Surrogate-model predictions

{"formula": "rutile SnO2", "sg": "P42/mnm", "case": "N on O's site next to interstitial H", "xc": "estimated hybrid DFT (HSE06)", "association energy (N_O^{-1} + H_i^{+1} → (N_O–H_i)^{0}, > 0 is attractive) [eV]": 1.56}
{"formula": "rhombohedral lanthanum aluminum oxide", "sg": "R-3c, no. 167", "case": "Ba-on-Al substitution paired with an O vacancy", "xc": "ML-estimated hybrid DFT (HSE06)", "association energy (Ba_Al^{-1} + V_O^{+1} → (Ba_Al–V_O)^{0}, > 0 is attractive) [eV]": 1.38}
{"formula": "ferroelectric orthorhombic hafnium dioxide", "case": "Cd-on-Hf substitution paired with a Lu-on-Hf substitution", "xc": "ML-hybrid DFT (HSE06)", "association energy (Cd_Hf^{+1} + Lu_Hf^{0} → (Cd_Hf–Lu_Hf)^{+1}, > 0 is attractive) [eV]": 0.76}
{"formula": "cadmium(II) telluride (CdTe)", "case": "P-on-Cd substitution paired with an O interstitial defect", "xc": "ML-predicted hybrid DFT (HSE06)", "association energy (neutral pair from neutral constituents, > 0 is attractive) [eV]": 0.4}
{"formula": "low quartz (silicon(IV) oxide)", "case": "Br-on-O substitution paired with a Hf-on-Si substitution", "xc": "ML-estimated hybrid DFT (HSE06)", "association energy (Br_O^{+1} + Hf_Si^{0} → (Br_O–Hf_Si)^{+1}, > 0 is attractive) [eV]": 0.54}
{"formula": "ordered Hf0.5Zr0.5O2", "sg": "Pc, no. 7", "case": "S-on-O substitution paired with a Ti-on-Hf substitution, alloy with ordered site occupancy", "xc": "ML-predicted hybrid DFT (HSE06)", "association energy (S_O^{+6} + Ti_Hf^{0} → (S_O–Ti_Hf)^{+6}, > 0 is attractive) [eV]": 1.48}
{"formula": "hafnium(IV) silicate (HfSiO4)", "sg": "I4_1/amd, no. 141", "case": "C-on-Si substitution paired with a Si-on-Hf antisite defect", "xc": "estimated hybrid DFT (HSE06)", "association energy (C_Si^{0} + Si_Hf^{-2} → (C_Si–Si_Hf)^{-2}, > 0 is attractive) [eV]": 1.18}
{"formula": "2H-molybdenum(IV) sulfide", "case": "Mn-on-Mo substitution paired with a Ni interstitial defect", "xc": "ML-predicted hybrid DFT (HSE06)", "association energy (Mn_Mo^{0} + Ni_i^{0} → (Mn_Mo–Ni_i)^{0}, > 0 is attractive) [eV]": 0.52}
{"formula": "indium monophosphide (InP)", "case": "As-on-In substitution paired with a Si-on-In substitution", "xc": "ML-estimated hybrid DFT (HSE06)", "association energy (neutral pair from neutral constituents, > 0 is attractive) [eV]": 0.19}
{"formula": "aluminium nitride (AlN)", "case": "Mn-on-Al substitution paired with a Mn-on-Al substitution", "xc": "estimated hybrid DFT (HSE06)", "association energy (EF = Ev + Eg/2, > 0 is attractive) [eV]": -0.06}
{"formula": "cubic BAs", "sg": "F-43m", "case": "Mn on B's site next to interstitial H", "xc": "surrogate hybrid DFT (HSE06)", "association energy (EF = Ev + Eg/2, > 0 is attractive) [eV]": 0.46}
{"formula": "bixbyite indium sesquioxide", "case": "Ni-on-In substitution paired with a F interstitial defect", "xc": "ML-predicted hybrid DFT (HSE06)", "association energy (Ni_In^{0} + F_i^{0} → (Ni_In–F_i)^{0}, > 0 is attractive) [eV]": 0.65}
{"formula": "gallium mononitride (GaN)", "case": "H interstitial defect paired with a vanadium interstitial defect", "xc": "ML-predicted hybrid DFT (HSE06)", "association energy (n-type limit, EF = Ec, > 0 is attractive) [eV]": 1.33}
{"formula": "h-boron nitride", "case": "Ca-on-B substitution paired with a Na-on-B substitution", "xc": "ML-predicted hybrid DFT (HSE06)", "association energy (Ca_B^{-1} + Na_B^{-2} → (Ca_B–Na_B)^{-3}, > 0 is attractive) [eV]": -0.62}
{"formula": "alpha-Al2O3", "sg": "R-3c", "case": "F on O's site next to Li on Al's site", "xc": "ML-estimated hybrid DFT (HSE06)", "association energy (F_O^{+1} + Li_Al^{-2} → (F_O–Li_Al)^{-1}, > 0 is attractive) [eV]": 1.51}
{"formula": "gallium monophosphide (GaP)", "case": "Ti-on-Ga substitution paired with a vanadium interstitial defect", "xc": "ML-estimated hybrid DFT (HSE06)", "association energy (EF = Ev + Eg/2, > 0 is attractive) [eV]": 0.56}